{"compound": "Ba2GeO4 (barium orthogermanate)", "space_group": "P2/m", "method": "ML-r²SCAN", "mean linear thermal expansion at 300 K [ppm/K]": 14.9}